ML estimates

compound & space group & case & functional & result \\
\hline
cadmium metastannate & No. 161 & at 300 K & ML-r²SCAN & lattice thermal conductivity κ$_{l}$ in the absence of isotopic disorder 8.8 W m⁻¹ K⁻¹ \\
EuMg$_{2}$IO$_{6}$ & No. 14 & at 300 K & ML-r²SCAN & lattice thermal conductivity κ$_{l}$ in the absence of isotopic disorder 3.8 W m⁻¹ K⁻¹ \\
Rb$_{2}$Mg$_{2}$Ta$_{6}$Mn$_{3}$Cl$_{26}$ & No. 148 & at 300 K & ML-r2SCAN+U & lattice thermal conductivity κ$_{l}$ in the absence of isotopic disorder 0.66 W m⁻¹ K⁻¹ \\
Ca3SiO & Pnma & at 300 K & ML-r²SCAN & lattice thermal conductivity κ$_{l}$ in the absence of isotopic disorder 3.7 W m⁻¹ K⁻¹ \\
GaSiSe & No. 166 & temperature: 300 & ML-r2SCAN+D4 & direction-averaged phonon thermal conductivity of the isotopically pure crystal at room temperature from the Boltzmann transport equation with r2SCAN 27.5 W m⁻¹ K⁻¹ \\
CaLa$_{2}$CdSe$_{4}$F$_{2}$ & No. 129 & at 300 K & ML-r2SCAN+rVV10 & lattice thermal conductivity κ$_{l}$ in the absence of isotopic disorder 2.63 W m⁻¹ K⁻¹ \\
RaCdPF & P4/nmm & - & ML-r²SCAN & direction-averaged phonon thermal conductivity of the isotopically pure crystal at room temperature from the Boltzmann transport equation with r2SCAN 3.7 W m⁻¹ K⁻¹ \\
strontium rhodium ruthenium oxide Sr$_{2}$RhRuO$_{6}$ & No. 148 & at 300 K & ML-r²SCAN & lattice thermal conductivity κ$_{l}$ in the absence of isotopic disorder 2.43 W m⁻¹ K⁻¹ \\
SrBaAuAs & F-43m & at 300 K & ML-r2SCAN+rVV10 & lattice thermal conductivity κ$_{l}$ in the absence of isotopic disorder 1.02 W m⁻¹ K⁻¹ \\
radium strontium vanadium oxide Ra$_{4}$Sr$_{2}$V$_{3}$O$_{17}$ & No. 11 & - & ML-r²SCAN & direction-averaged phonon thermal conductivity of the isotopically pure crystal at room temperature from the Boltzmann transport equation with r2SCAN 0.82 W m⁻¹ K⁻¹ \\
HgAl$_{2}$SiSb$_{4}$ & No. 121 & temperature: 300 & ML-r²SCAN & direction-averaged phonon thermal conductivity of the isotopically pure crystal at room temperature from the Boltzmann transport equation with r2SCAN 5.4 W m⁻¹ K⁻¹ \\
AgSiF5 & C2/c & at 300 K & ML-r²SCAN & lattice thermal conductivity κ$_{l}$ in the absence of isotopic disorder 1.43 W m⁻¹ K⁻¹ \\